Neural-network predictions for known or invented materials (not simulated directly).

Crystal, Symmetry, Case, Functional, Remark, Donor level (0/+1) above E_v [eV]
BaZr4P6O24, R-3, native Zr interstitial (Zr_{i}), ML-r2SCAN with HSE06 band edges, further charges may be stable, 5.7
Ba(OH)F, Pnma, H vacancy, ML-DD-RSH-CAM, further charges may be stable, 2.5
SiTe2O6, Pa-3, Cl-for-O substitution (ClO), ML-r2SCAN with HSE06 band edges, further charges may be stable, 3.2
magnesium heptaboride (MgB7), Imma, Si-for-B substitution (SiB), ML-r2SCAN with HSE06 band edges, further charges may be stable, 2.1
AlSiP, P3m1, O-for-P substitution (OP), ML-HSE06, further charges may be stable, 1.2
kesterite silver zinc tin sulfide, -, Zn-on-Sn antisite defect (ZnSn), ML-DD-RSH-CAM, further charges may be stable, 0.4
Cu2MgGeSe4, I-42m, interstitial H, ML-r2SCAN with HSE06 band edges, further charges may be stable, 0.9
barium aluminum sulfide (Ba3Al2S6), Pnn2, F-for-S substitution (FS), ML-r2SCAN with HSE06 band edges, further charges may be stable, 3.1
rubidium zirconium arsenide (Rb2ZrAs2), P4_2/mcm, Co-for-Zr substitution (CoZr), ML-r2SCAN with HSE06 band edges, further charges may be stable, 0.2
Al3Ti2Hf2Cs4BO16, I-42m, interstitial H atom (H_{i}), ML-DD-RSH-CAM, further charges may be stable, 5.3
Sr4As2Se, I-42d, Se-on-Sr antisite defect (SeSr), ML-r2SCAN+rVV10 with HSE06 band edges, further charges may be stable, 0.3
Nb2SiSe4, P21/c, I on Se's site, ML-HSE06, further charges may be stable, 0.5